Estimated by a model fitted to DFT

compound; symmetry; system; theory; binding energy Eb (isolated defects minus complex) for neutral defects [eV]
4H-SiC; P63mc; B on C's site next to interstitial Li; ML-predicted HSE06; 3.57
m-hafnia; -; Mo_Hf–Ti_Hf complex; ML-HSE06; 0.04